| formula | functional | remark | Schottky barrier Φ<sub>n</sub> [eV] |
|---|---|---|---|
| cubic ScAl<sub>3</sub> (111)/hexagonal ZnO (0001)A | ML-r2SCAN+rVV10 with HSE06 band edges | this method failed a lab check | 0.15 |
| fcc Au (111)/orthorhombic MoO<sub>3</sub> (100) | ML-r2SCAN+rVV10 with HSE06 band edges | this method failed a lab check | 0.26 |
| monoclinic Pd<sub>5</sub>B<sub>2</sub> (100)/cubic CaO (100) | ML-r2SCAN+rVV10 with HSE06 band edges | this method failed a lab check | 2.50 |
| cubic HfC (100)/2H-AgAlO<sub>2</sub> (10-10) | ML-r2SCAN+rVV10 with HSE06 band edges | this method failed a lab check | 0.62 |
| CsCl-type LiTl (111)/cubic Si (110) | ML-r2SCAN+rVV10 with HSE06 band edges | this method failed a lab check | 0.63 |
| monoclinic NbSb<sub>2</sub> (20-1)/antiperovskite Sr<sub>3</sub>BiN (110) | ML-r2SCAN+rVV10 with HSE06 band edges | this method failed a lab check | 0.84 |
| monoclinic CuAl (001)/monoclinic Y<sub>2</sub>Si<sub>2</sub>O<sub>7</sub> (110) | ML-r2SCAN+rVV10 with HSE06 band edges | this method failed a lab check | 1.72 |
| perovskite Ti<sub>3</sub>AlC (110)/cubic BAs (110) | ML-r2SCAN+rVV10 with HSE06 band edges | this method failed a lab check | 1.23 |
| cubic Mo<sub>3</sub>Ga (110)/β-K<sub>2</sub>SO<sub>4</sub> (001), fit 2 | ML-r2SCAN+rVV10 with HSE06 band edges | this method failed a lab check | 2.12 |
| hexagonal CrSb (0001)/hexagonal Al<sub>5</sub>C<sub>3</sub>N (0001) | ML-r2SCAN+rVV10 with HSE06 band edges | this method failed a lab check | 0.46 |
| rhombohedral Ti<sub>2</sub>O<sub>3</sub> (11-20)/cubic GaSb (100) | ML-r2SCAN+rVV10 with HSE06 band edges | this method failed a lab check | 0.56 |
| cubic MgPd (100)/rhombohedral BaTiO<sub>3</sub> (11-20) | ML-r2SCAN+rVV10 with HSE06 band edges | this method failed a lab check | 0.20 |
| hexagonal Nb<sub>5</sub>N<sub>6</sub> (10-10)/tetragonal LaCuOSe (100) | ML-r2SCAN+rVV10 with HSE06 band edges | this method failed a lab check | 1.04 |
| δ-Ni<sub>2</sub>Si (100)/tetragonal CaHI (001), fit 2 | ML-r2SCAN+rVV10 with HSE06 band edges | this method failed a lab check | 1.07 |
| P63/mmc Ru(0001) on Pnma SrY2O4(001) | ML-r2SCAN+rVV10 with HSE06 band edges | this method failed a lab check | 2.10 |
| hexagonal Sc<sub>5</sub>Ge<sub>3</sub> (0001)/rhombohedral Ge<sub>4</sub>As<sub>2</sub>Te<sub>7</sub> (0001) | ML-r2SCAN+rVV10 with HSE06 band edges | this method failed a lab check | 0.05 |